# Values estimated by a neural network for materials that may not exist (not calculations)

Calculations on samarium incorporated on the palladium sublattice in Pd(NO₃)₂ (No. 14) with ML-r²SCAN+rVV10 with HSE06 band edges (remark: further charges may be stable; 4f levels left out) yield a transition level ε(0/-) measured from the VBM of 2.66 eV.
With ML-HSE, we obtain for the point defect Oᵢ in Y₂Mo₄O₁₅ (P2₁/c, No. 14) (remark: further charges may be stable) a transition level ε(0/-) measured from the VBM of 3.00 eV.